A fitted model's guesses.

When a PtSn4/Ga2AsP (001) stack is calculated with ML-r2SCAN with HSE06 band edges (remark: this method failed a lab check), the n-type Schottky barrier is 1.2 eV. When an YPb2/silicon (111) stack is calculated with ML-r2SCAN with HSE06 band edges (remark: this method failed a lab check), the n-type Schottky barrier is 0.3 eV. We ran ML-r2SCAN with HSE06 band edges on TiZn3 on Si(001), with segregated La (remark: this method failed a lab check) and found that its n-type Schottky barrier is 0.2 eV. We ran ML-r2SCAN with HSE06 band edges on a MgAu/AlGaN2 (10-10) stack (remark: this method failed a lab check) and found that its n-type Schottky barrier is 2.2 eV. We ran ML-r2SCAN with HSE06 band edges on a TaIr/zinc selenide (110) stack (remark: this method failed a lab check) and found that its n-type Schottky barrier is 0.7 eV. When a scandium diboride/6H-SiC (000-1) stack is calculated with ML-r2SCAN with HSE06 band edges (remark: this method failed a lab check), the n-type Schottky barrier is 0.5 eV. When a V4As3/silicon (110) stack, with Li segregated at the interface is calculated with ML-r2SCAN with HSE06 band edges (remark: this method failed a lab check), the n-type Schottky barrier is 0.4 eV. We ran ML-r2SCAN with HSE06 band edges on a rhodium silicide/diamond (110) stack (remark: this method failed a lab check) and found that its n-type Schottky barrier is 4.4 eV.